Values estimated by a neural network for possibly hypothetical materials (not simulated directly)

[ML-r2SCAN with HSE06 band edges] K₂Zn₂ZrS₅ [#63], Sr_K, in the growth regime where the defect forms most readily (remark: further charges may be stable): energy of defect formation with the Fermi level at the gap centre = -0.34 eV
[ML-r2SCAN with HSE06 band edges] 3C-AlN, S_N, in the growth regime where the defect forms most readily (remark: further charges may be stable): energy of defect formation with the Fermi level at the gap centre = 0.52 eV
[ML-r2SCAN+rVV10 with HSE06 band edges] MgTe [#194], Mn_Mg, in the growth regime where the defect forms most readily (remark: further charges may be stable): energy of defect formation with the Fermi level at the gap centre = 0.00 eV
[ML-r2SCAN with HSE06 band edges] SrZnAsF [P4/nmm], C on As's site, in the growth that favours it most (remark: further charges may be stable): energy of defect formation with the Fermi level at the gap centre = 2.67 eV